Surrogate-model predictions

Task: estimate the estimated HSE06 hybrid DFT result for Al on Mg's site next to In on Mg's site in MgO in Fm-3m.
Answer: E_bind for Al_{Mg}^{+1} + In_{Mg}^{0} + e⁻ ⇌ (Al_{Mg}-In_{Mg})^{0} (> 0 is attractive) 0.43 eV

Q: What does ML-predicted HSE06 hybrid DFT give for K on Al's site next to O on N's site in wurtzite AlN in P63mc?
A: The E_bind for neutral pair from neutral constituents (> 0 is attractive) is 5.7 eV.

Q: What does estimated HSE06 hybrid DFT give for In on Hf's site next to interstitial Hf in monoclinic HfO2 in P21/c?
A: The E_bind for In_{Hf}^{-1} + Hf_{i}^{+3} ⇌ (In_{Hf}-Hf_{i})^{+2} (> 0 is attractive) is 1.22 eV.

Q: What does ML-predicted HSE06 hybrid DFT give for the beryllium–rhenium complex (Be_{i}–Re_{Zn}) in wurtzite zinc oxide in #186 (remark: shallow levels aren't counted)?
A: The E_c − ε(+2/+1) is 0.36 eV.

Q: What does estimated HSE06 hybrid DFT give for interstitial vanadium neighboring boron-site indium in h-boron nitride?
A: The E_bind for In_{B}^{0} + vanadium_{i}^{0} ⇌ (In_{B}-vanadium_{i})^{0} (> 0 is attractive) is 2.47 eV.

Q: What does surrogate r2SCAN meta-GGA give for chromium diffusing interstitially in gallium oxide in #12 (β-phase, q = +2)?
A: The migration barrier is 0.63 eV.

Task: estimate the ML-predicted HSE06 hybrid DFT result for Cl on O's site next to K on Zr's site in monoclinic ZrO2 in P21/c.
Answer: E_bind for Cl_{O}^{+1} + K_{Zr}^{-1} ⇌ (Cl_{O}-K_{Zr})^{0} (> 0 is attractive) 1.24 eV

Q: What does surrogate HSE06 hybrid DFT give for the niobium–germanium complex (Nb_{Y}–Ge_{Y}) in cubic yttrium oxide (remark: shallow levels aren't counted)?
A: The E_c − ε(+3/+1) is 2.46 eV.

Task: estimate the ML-HSE06 hybrid DFT result for the iron–barium complex (Fe_{Ga}–Ba_{Ga}) in wurtzite gallium nitride (remark: shallow levels aren't counted).
Answer: E_c − ε(0/-1) 1.95 eV

Task: estimate the ML-HSE06 hybrid DFT result for Bi on Si's site next to interstitial Cl in diamond cubic Si in Fd-3m (remark: shallow levels aren't counted).
Answer: E_c − ε(+2/0) 0.53 eV

Q: What does ML-estimated HSE06 hybrid DFT give for the phosphorus–carbon complex (P_{Si}–C_{O}) in zircon (ZrSiO4) (remark: shallow levels aren't counted)?
A: The ε(+7/+5) − E_v is 1.18 eV.

Q: What does ML-HSE06 hybrid DFT give for the manganese–indium complex (Mn_{i}–In_{Ti}) in rutile (titanium dioxide)?
A: The E_bind for neutral pair from neutral constituents (> 0 is attractive) is 2.71 eV.

Q: What does ML-predicted HSE06 hybrid DFT give for Be on Si's site next to Y on Si's site in alpha-quartz SiO2 in P3221 (remark: shallow levels aren't counted)?
A: The donor ionization energy (+1/0) is 6.71 eV.

Task: estimate the ML-predicted HSE06 hybrid DFT result for the lithium–lithium complex (Li_{i}–Li_{Al}) in sapphire (alumina) (remark: shallow levels aren't counted).
Answer: ε(+2/+1) − E_v 0.33 eV

Q: What does ML-predicted r2SCAN meta-GGA give for vanadium diffusing interstitially in yttrium oxyfluoride in #166 (rhombohedral, q = +3)?
A: The migration barrier is 2.02 eV.

Q: What does surrogate HSE06 hybrid DFT give for the tin–beryllium complex (Sn_{W}–Be_{W}) in 2H-tungsten disulfide?
A: The E_bind for Be_{W}^{-1} + Sn_{W}^{0} ⇌ (Be_{W}-Sn_{W})^{-1} (> 0 is attractive) is 0.66 eV.

Task: estimate the ML-HSE06 hybrid DFT result for the indium–bismuth complex (In_{Si}–Bi_{Ge}) in zinc-blende Si0.5Ge0.5 (an ordered alloy).
Answer: E_bind for neutral pair from neutral constituents (> 0 is attractive) 1.5 eV

Task: estimate the estimated HSE06 hybrid DFT result for the vacancy–calcium complex (V_{N}–Ca_{Si}) in sinoite (disilicon dinitride oxide).
Answer: E_bind for Ca_{Si}^{+1} + V_{N}^{+1} ⇌ (Ca_{Si}-V_{N})^{+2} (> 0 is attractive) 3.25 eV

Task: estimate the ML-predicted HSE06 hybrid DFT result for the phosphorus–chlorine complex (P_{O}–Cl_{O}) in cuprous oxide in #224 (remark: shallow levels aren't counted).
Answer: ε(+1/0) − E_v 0.34 eV

Q: What does estimated HSE06 hybrid DFT give for the rhenium–phosphorus complex (Re_{Ga}–P_{O}) in IGZO in #10 (an ordered alloy)?
A: The E_bind for neutral pair from neutral constituents (> 0 is attractive) is 1.83 eV.

Task: estimate the estimated r2SCAN meta-GGA result for chromium diffusing interstitially in lanthanum aluminate in #167 (rhombohedral, q = +1).
Answer: migration barrier 1.81 eV

Q: What does ML-HSE06 hybrid DFT give for the nitrogen–lithium complex (N_{i}–Li_{Sc}) in bixbyite scandium oxide (remark: shallow levels aren't counted)?
A: The E_c − ε(-4/-5) is 0.66 eV.

Q: What does estimated HSE06 hybrid DFT give for the gallium–carbon complex (Ga_{Zn}–C_{Zn}) in cubic zinc selenide?
A: The E_bind for E_F = E_v + E_g/2 (> 0 is attractive) is 0.15 eV.

Q: What does ML-HSE06 hybrid DFT give for the silicon–hafnium complex (Si_{In}–Hf_{In}) in CuAu-I ordered In0.5Ga0.5As (an ordered alloy)?
A: The E_bind for E_F = E_v + E_g/2 (> 0 is attractive) is -0.29 eV.

Task: estimate the surrogate HSE06 hybrid DFT result for the nickel–sodium complex (Ni_{i}–Na_{i}) in zinc-blende cadmium telluride.
Answer: E_bind for n-type limit, E_F = E_c (> 0 is attractive) 0.08 eV

Task: estimate the estimated HSE06 hybrid DFT result for the hydrogen–chlorine complex (H_{i}–Cl_{Si}) in 4H-silicon carbide in #186 (remark: shallow levels aren't counted).
Answer: ε(-1/-2) − E_v 2.98 eV

Task: estimate the ML-HSE06 hybrid DFT result for the nitrogen–lithium complex (N_{P}–Li_{Ga}) in 3C-gallium phosphide.
Answer: E_bind for Li_{Ga}^{0} + N_{P}^{0} ⇌ (Li_{Ga}-N_{P})^{0} (> 0 is attractive) 0.68 eV

Q: What does ML-predicted HSE06 hybrid DFT give for F on Ge's site next to W on Ge's site in diamond-cubic Ge in Fd-3m (remark: shallow levels aren't counted)?
A: The E_c − ε(0/-1) is 0.1 eV.

Task: estimate the ML-HSE06 hybrid DFT result for C on As's site next to In on Ga's site in zinc-blende GaAs in F-43m.
Answer: E_bind for C_{As}^{-1} + In_{Ga}^{0} ⇌ (C_{As}-In_{Ga})^{-1} (> 0 is attractive) 0.07 eV

Task: estimate the estimated HSE06 hybrid DFT result for the tin–germanium complex (Sn_{La}–Ge_{La}) in A-type lanthanum oxide.
Answer: E_bind for E_F = E_v + E_g/2 (> 0 is attractive) 0.32 eV

Q: What does surrogate HSE06 hybrid DFT give for the carbon–arsenic complex (C_{P}–As_{In}) in zinc-blende indium phosphide in #216?
A: The E_bind for As_{In}^{+2} + C_{P}^{-1} ⇌ (As_{In}-C_{P})^{+1} (> 0 is attractive) is 0.93 eV.

Q: What does surrogate HSE06 hybrid DFT give for helium diffusing interstitially in indium oxide in #206 (bixbyite, q = +2)?
A: The migration barrier is 1.13 eV.